Surrogate-model predictions

The 1NN complex of an interstitial Mn atom with Si substituting for O in rutile SnO2 was studied in estimated HSE06, where its E_B (neutral) equals 2.08 eV.

Within ML-HSE06, Al on the Ga site next to interstitial C in monoclinic Ga2O3 is found to have a stabilization energy of the pair in Al_Ga(0) + C_i(+2) → Al_Ga–C_i(+2) of 0.07 eV.

Within surrogate HSE06, substitutional Cd on the Al site and an extra O atom between lattice sites on neighbouring sites in α-Al2O3 is found to have an association energy for Cd_Al(-1) + O_i(0) → Cd_Al–O_i(-1) of 0.28 eV.

B on Mg's site next to Cl on O's site in MgO (Fm-3m) was studied in ML-predicted HSE06, where its energy released by the reaction B_Mg(+1) + Cl_O(+1) → B_Mg–Cl_O(+2) equals 0.65 eV.

Within ML-predicted HSE06, a complex of a single Be atom replacing Al and Sc at a site normally held by Al at nearest-neighbour separation in wurtzite AlN is found to have a Fermi-level-dependent binding energy at the valence band's top of 0.12 eV.

Magnesium replacing a zinc atom next to magnesium in place of one zinc atom in zincite (ZnO) was studied in ML-estimated HSE06, where its defect-pair binding energy for Mg_Zn(0) + Mg_Zn(0) → Mg_Zn–Mg_Zn(0) equals -0.01 eV.

Within ML-predicted HSE06, O on Si's site next to interstitial Li in 3C-SiC is found to have a binding energy (positive if they attract) (O_Si(0) + Li_i(+1) + e⁻ → O_Si–Li_i(0)) of 1.18 eV.

Within estimated HSE06, one P atom in place of a host O atom and the B_Si substitutional defect on neighbouring sites in α-quartz SiO2 is found to have a binding energy (positive if they attract) (B_Si(-1) + P_O(-1) → B_Si–P_O(-2)) of -0.76 eV.

Within ML-HSE06, substitutional Li on the Si sublattice next to interstitial Cr in diamond cubic Si (Fd-3m) is found to have a complex binding energy for total charge 0 of 1.68 eV.

A nearest-neighbor pair of a P atom occupying a Mo site and an Al_Mo substitution in molybdenite (MoS2) (P63/mmc) was studied in ML-predicted HSE06, where its binding energy (positive if they attract) (Fermi level at mid-gap) equals -0.04 eV.

Within ML-predicted HSE06, a nearest-neighbor pair of an extra, interstitial Ni atom and an In vacancy in bixbyite In2O3 (Ia-3) is found to have a binding energy of the pair in charge state -1 of 4.44 eV.

The first-neighbour pair formed by the O-on-Te substitution and O at a site normally held by Te in zinc-blende ZnTe was studied in ML-estimated HSE06, where its binding energy (positive if they attract) (O_Te(0) + O_Te(0) → O_Te–O_Te(0)) equals 0.2 eV.

Within ML-predicted HSE06, the Ba_Hf-La_Hf complex in baddeleyite-type HfO2 is found to have a reaction energy gain for Ba_Hf(0) + La_Hf(0) → Ba_Hf–La_Hf(0) of 0.7 eV.

Within surrogate HSE06, Nb on W's site next to interstitial Li in 2H-WSe2 (P63/mmc) is found to have a binding energy when E_F lies at the conduction band's bottom of 0.4 eV.

C replacing a Ti atom paired with a Ga atom occupying a Ti site in rutile (TiO2) was studied in ML-predicted HSE06, where its defect-pair binding energy for C_Ti(+1) + Ga_Ti(0) → C_Ti–Ga_Ti(+1) equals 0.55 eV.

Within ML-predicted HSE06, a nearest-neighbor pair of Re in place of one Ga atom and Cl replacing an As atom in zinc-blende GaAs (F-43m) is found to have a stabilization energy of the pair in Cl_As(+2) + Re_Ga(0) → Cl_As–Re_Ga(+2) of 0.61 eV.